At the ML-RPBE level, a (113)-oriented Pt6PdSc surface (P4/mmm, no. 123) shows an oxygen adsorption energy calculated with the RPBE functional of 0.40 eV. According to ML-RPBE, the (001) surface of Zn4In2Te5 (I41/amd) has an adsorption energy of CO calculated with the RPBE functional of -0.11 eV.